Machine-learning estimates, not calculations

formula & symmetry & case & method & result \\
\hline
wurtzite GaN & - & Y at a site normally held by Ga immediately neighbouring a single Cu interstitial & ML-predicted HSE06 & pair binding energy at total charge +2 0.23 eV \\
4H-SiC & P63mc & sulfur in place of one silicon atom next to a Na_i interstitial & ML-HSE06 & binding energy (positive if they attract) (between neutral defects) 0.83 eV \\